ML estimates (not simulated directly):

C7H14O2Cl2 in P1 / ML-r2SCAN+SOC / r2SCAN+SOC band gap: 5.4 eV
Sr3Al2P4 in Pnma / ML-r2SCAN+rVV10 / vibrational Helmholtz free energy at 600 K: -125 meV per atom
Y2LaNi2 in C2/c, no. 15 / ML-DFT-r2SCAN / perceptual lightness L*: 79
Ba2Fe4AlGe3 in P-4m2, no. 115 / ML-DFT-r2SCAN / g(EF): 0.55 per eV per atom
CrIn2Au9 in P-4m2, no. 115 / ML-DFT-r2SCAN (remark: probably metallic, and in good metals electrons carry most of the heat) / glass limit of κ_lat: 0.43 W/(m K)
MgScGa14 in P4/mmm, no. 123 / ML-DFT-r2SCAN / −Re(ε)/Im(ε) at a wavelength of 633 nm: 1.6
CsFe6Cu2AuSe8S8 in P1, no. 1 / ML-DFT-r2SCAN / vibrational Helmholtz free energy at 298 K: -16 meV per atom
Ca2ScPaO6 in P2_1/c, no. 14, 300 K / ML-DFT-r2SCAN / lattice thermal conductivity κL: 4 W/(m K)